SrGeWO₆ (#188) by ML-r²SCAN shifted to the HSE06 gap -> refractive index at 589 nm 2.01
BeK₂GeO₄ (#29) by ML-r²SCAN shifted to the HSE06 gap -> refractive index at 589 nm 1.66
Fe₅LaLi₅H₅O₉ (#2) by ML-r²SCAN+rVV10 shifted to the HSE06 gap -> refractive index at 589 nm 2.10
KTlS₂H₂ (#87) by ML-r²SCAN shifted to the HSE06 gap -> refractive index at 589 nm 2.30
K3Re2OAs10 (I4/mmm) by ML-r²SCAN+rVV10 shifted to the HSE06 gap -> refractive index at 589 nm 3.76
Rb₂CuBr₅ (rubidium copper bromide) (#107) by ML-r²SCAN+rVV10 shifted to the HSE06 gap -> refractive index at 589 nm 1.142
RbCuC₂ (rubidium copper carbide) (#131) by ML-r²SCAN shifted to the HSE06 gap -> refractive index at 589 nm 1.97
Sn₃Mn₃Te₂O₁₆ (#8) by ML-r²SCAN+U shifted to the HSE06 gap -> refractive index at 589 nm 2.18
C₂₀H₁₆Br₂CuN₈O₈ (#2) by ML-r²SCAN+rVV10 shifted to the HSE06 gap -> refractive index at 589 nm 1.84
Ba₂GeS₈O₂₈ (#14) by ML-r²SCAN shifted to the HSE06 gap -> refractive index at 589 nm 1.59
Bi₄Hg₃NaBa₄K₄ (#217) by ML-r²SCAN shifted to the HSE06 gap with spin–orbit coupling -> refractive index at 589 nm 3.36
CaSb₂F₁₀ (#7) by ML-r²SCAN+U shifted to the HSE06 gap -> refractive index at 589 nm 1.52
PdMoBr₆ (palladium molybdenum bromide) (#12) by ML-r²SCAN+rVV10 shifted to the HSE06 gap -> refractive index at 589 nm 2.42
Sr₅As₃H (#1) by ML-r²SCAN+rVV10 shifted to the HSE06 gap -> refractive index at 589 nm 3.30
Rb₂NaNbS₄ (rubidium sodium niobium sulfide) (#70) by ML-r²SCAN+rVV10 shifted to the HSE06 gap -> refractive index at 589 nm 2.15
BiInOBr₄ (#12) by ML-r²SCAN+rVV10 shifted to the HSE06 gap -> refractive index at 589 nm 2.28
Bi₂Ge₃O₉ (#176) by ML-r²SCAN shifted to the HSE06 gap -> refractive index at 589 nm 1.94
Si₁₂H₂₀ScN₂ (#2) by ML-r²SCAN+rVV10 shifted to the HSE06 gap -> refractive index at 589 nm 2.26
C₁₂H₁₂N₂Te₂ (#2) by ML-r²SCAN+rVV10 shifted to the HSE06 gap -> refractive index at 589 nm 2.28
Rb6HCl5 (C2/m) by ML-r²SCAN shifted to the HSE06 gap -> refractive index at 589 nm 1.55
YbSn₅H₉O₈Mo₂ (#5) by ML-r²SCAN shifted to the HSE06 gap -> refractive index at 589 nm 2.39
V₂EuKCs₂O₈ (#6) by ML-r²SCAN shifted to the HSE06 gap -> refractive index at 589 nm 1.81
In₄N₂Se₃ (#62) by ML-r²SCAN shifted to the HSE06 gap -> refractive index at 589 nm 2.98
Mg2Zn6Si3Te2Se12 (Pc) by ML-r²SCAN shifted to the HSE06 gap -> refractive index at 589 nm 2.62